Formula; Space group; Method; Absorption of a small sphere in water (700 to 1350 nm) [μm²/μm³]
La3Y2In3; Immm; ML-r2SCAN; 4.66
hexagonal GaNb₄C₃; No. 194; ML-r2SCAN; 3.24
hexagonal Mo₂UZr₃N₆; No. 194; ML-r2SCAN; 5.24
Au2Fe2Bi; Pccm; ML-r2SCAN; 3.92
Mg10Al3Ni2Pd5; P4/mmm; ML-r2SCAN; 4.15
Y2Ti3Zn2Ni5Sb3; C2/m; ML-r2SCAN; 4.50
tetragonal Au₁₂Co₃₂Ta₁₅Mg₉; No. 123; ML-r2SCAN; 4.07
hexagonal Mn₃ZnRh₂Ti₃; No. 189; ML-r2SCAN; 3.94
Ca5Cu2Ag; I4/mcm; ML-r2SCAN; 4.68
hexagonal Sc₅Sn₄Ge₆Pd₅; No. 191; ML-r2SCAN; 4.36
Hf4GeN3; P63/mmc; ML-r2SCAN; 3.46
monoclinic Ag₇NbLi₂₈; No. 8; ML-r2SCAN; 3.30
rhombohedral Ir₁₅Mg₂Ba₂; No. 166; ML-r2SCAN; 3.15
hexagonal Al₃AuPdNiHf₃; No. 174; ML-r2SCAN; 4.25
orthorhombic CuMo₂Sr; No. 63; ML-r2SCAN; 4.52
LaAgAs2; Cmcm; ML-r2SCAN; 6.52
cubic Au₂GaPt; No. 225; ML-r2SCAN; 3.74
orthorhombic RhSrAs; No. 62; ML-r2SCAN; 9.0
tetragonal SnAuMg; No. 139; ML-r2SCAN; 2.75
tetragonal Ir₃SrNaGe₃; No. 129; ML-r2SCAN; 5.54
Y2Nb2C3; R-3m; ML-r2SCAN; 7.05
ScCaFe4; F-43m; ML-r2SCAN; 4.66
Zr14Nb3Si7Ge12; Cmmm; ML-r2SCAN; 4.71
tetragonal AgTa₂B; No. 123; ML-r2SCAN; 5.20